formula, space group, functional, r2SCAN E_g w/o SOC [eV]
Ru₂RhSe₁₂F₃, P-1, ML-r²SCAN, 0.84